## Pd2CoPt (Pmc2_1)
ML-r2SCAN results
volume scaling exponent of the magnetic moment: 0.25

## ScNbCrRu (P4mm)
ML-r2SCAN results
volume scaling exponent of the magnetic moment: 1.62

## Bi2MnPtO8 (Cmmm)
ML-r2SCAN results
volume scaling exponent of the magnetic moment: 0.51

## Ir8Rh (I4/mmm)
ML-r2SCAN results
volume scaling exponent of the magnetic moment: 7.92

## AgMnPS3 (P4322)
ML-r2SCAN results
volume scaling exponent of the magnetic moment: 0.16

## Cr3PdAl4 (R-3m)
ML-r2SCAN results
volume scaling exponent of the magnetic moment: 1.08

## VP6Rh (P4/mmm)
ML-r2SCAN results
volume scaling exponent of the magnetic moment: 2.74

## Ag12Pd8RuRh3 (R3)
ML-r2SCAN results
volume scaling exponent of the magnetic moment: 1.23

## Ni3Co3Si2 (R3m)
ML-r2SCAN results
volume scaling exponent of the magnetic moment: 1.15

## Sc4NbGe4Ir3Ru4 (R-3m)
ML-r2SCAN results
volume scaling exponent of the magnetic moment: 3.57

## Er4Ni21Sn24Pt3 (P2/m)
ML-r2SCAN results
remark: 4f moments left out
volume scaling exponent of the magnetic moment: 3.88

## MoFeNi2P4 (Pmm2)
ML-r2SCAN results
volume scaling exponent of the magnetic moment: 4.63